Please note that all values here are machine-learned estimates of the indicated method's results, not actual calculations or measurements. Some random noise has been added.

The binding energy (positive if they attract) (between neutral defects) that ML-predicted HSE06 assigns to bismuth replacing germanium neighboring silicon replacing oxygen in rutile germanium dioxide is 3.5 eV.
Result for the (Na_i–Si_O) defect complex in cubic yttrium oxide (Ia-3), ML-predicted HSE06 level, pair binding energy (> 0 is attractive) for neutral defects: 2.9 eV.
Method: ML-predicted r²SCAN; property: interfacial segregation energy (energy at the preferred interface site, taking the semiconductor interior as zero); structure: a single titanium interstitial at the interface of a-B0.9Hf0.1O1.55 on Si(001) (remark: an idealized interface; a learned potential made the glass); value: -0.5 eV.
In the ML-predicted r²SCAN description of Ti-terminated TiB2(0001) (aluminium diboride type) covered first with 6.8e14 carbon atoms per square centimetre and then with Al3Sc(111) (remark: not checked against measurements), the relaxed work of separation is 3.81 J/m².
When a complex of a substitutional arsenic dopant and a substitutional vanadium dopant in diamond-cubic germanium (Fd-3m, cubic) is treated with ML-predicted HSE06, the association energy for neutral pair from neutral constituents (positive means attraction) is 0.9 eV.
[ML-predicted r²SCAN] The work of adhesion (energy per area to part the interface into relaxed surfaces, leaving the impurity where the energy is lower) for W(110) bonded to TaN(110) (rock salt structure) with phosphorus at a coverage of 2/3 ML in between (remark: not checked against measurements) is 2.5 J/m².
For a system consisting of an interface between NbGe2 and Si(111) containing one silver atom in an interstitial position (remark: an idealized interface), the ML-predicted r²SCAN interface segregation energy is about -2.6 eV.
In ML-predicted r²SCAN, the interfacial dopant segregation energy associated with interstitial nitrogen at the buried interface of NiGe-covered Si(001) (remark: an idealized interface) is -1.7 eV.
This section concerns an interface between AuCu3 and Si(001) containing an extra hydrogen atom between lattice sites (remark: an idealized interface), whose best-site segregation energy (interface minus semiconductor interior) in ML-predicted r²SCAN is -0.7 eV.
Q: What is the ML-predicted r²SCAN relaxed work of adhesion for RuAl(110) deposited over 3.5 atoms/nm² of nitrogen on HfO2(210) (polar orthorhombic hafnia structure) (remark: not checked against measurements)? A: about 1.02 J/m².
Here the complex binding energy (energy cost of separating the pair) for neutral defects for a Fe interstitial defect next to a Si dopant on a Ti site (Fe_i–Si_Ti) in rutile titanium dioxide (No. 136) is given by ML-predicted HSE06 as about 0.55 eV.
Using ML-predicted HSE06, we find that the incremental binding energy (separate cluster and interstitial minus the combined complex, all neutral) for the dopant-decorated vacancy AlV in diamond-cubic Ge (#227) with an interstitial cobalt atom attached is 3.1 eV.
This section concerns the lithium interstitial located at the Si(111)/Yb (fcc) boundary (remark: an idealized interface), whose segregation energy (minimum dopant energy over interface sites minus its energy within the semiconductor) in ML-predicted r²SCAN is -0.81 eV.
